Estimated by a model fitted to DFT

ML-r²SCAN+rVV10 run on Fd-3m LaMg2(111) on I-42d CuAlSe2(101) (remark: this method failed a lab check: work of separation) finished: work of separation = 1.61 J m-2
ML-r²SCAN+rVV10 run on Pnma NdScO₃(100) on a P2₁/m Bi₂In₄S₉(001) substrate finished: work of separation = 1.18 J m-2
ML-r²SCAN+rVV10 run on Pm-3m YZn(111) on a Fd-3m Pd₁₃Te₃(111) substrate finished: work of separation = 4.24 J m-2
ML-r²SCAN+rVV10 run on Fm-3m Cu(110) on a P6/mmm ThNi₂(10-11) substrate finished: work of separation = 3.04 J m-2
ML-r²SCAN+rVV10 run on Pm-3m MgAg(110) on a P-3m1 SrMg₂Sb₂(0001) substrate (remark: this method failed a lab check: work of separation) finished: work of separation = 0.95 J m-2
ML-r²SCAN+rVV10 run on Pnma SrCaSi(100) on a R-3m RbLaSe₂(10-14) substrate finished: work of separation = 0.79 J m-2
ML-r²SCAN+rVV10 run on Fm-3m TbTe(100) on Pnma PbCl2(001) (remark: this method failed a lab check: work of separation) finished: work of separation = 0.67 J m-2
ML-r²SCAN+rVV10 run on R-3m Bi(0001) on an I4/mmm Gd₂BiO₂(001) substrate finished: work of separation = 1.37 J m-2
ML-r²SCAN+rVV10 run on Pmn2₁ Cu₃AsS₄(010) on an I-42d CuPN₂(110) substrate finished: work of separation = 1 J m-2
ML-r²SCAN+rVV10 run on film of Fe(110) on K-ended KMgF₃(001) (remark: this method failed a lab check: a work of adhesion's change between two substrates) finished: work of separation = 0.27 J m-2
ML-r²SCAN+rVV10 run on Fm-3m MgO(100) on an I-42d AgAlS₂(101) substrate finished: work of separation = 0.9 J m-2
ML-r²SCAN+rVV10 run on P63/mmc Mg(0001) on P4/mmm MnPd(110) finished: work of separation = 2.55 J m-2
ML-r²SCAN+rVV10 run on Pm-3m ZrRu(100) on a P-42₁c Pd₄S(001) substrate finished: work of separation = 5.05 J m-2
ML-r²SCAN+rVV10 run on film of Pt₃Sn(111) on SrF₂(110) (remark: this method failed a lab check: a work of adhesion's change between two substrates) finished: work of separation = 0.51 J m-2
ML-r²SCAN+rVV10 run on P63/mmc Lu(10-11) on P63/mmc Sc2O2S(0001) (remark: this method failed a lab check: work of separation) finished: work of separation = 2.22 J m-2
ML-r²SCAN+rVV10 run on Pmn2₁ AgCd₂GaS₄(010) on an I4/m Ga₂Te₅(100) substrate finished: work of separation = 0.38 J m-2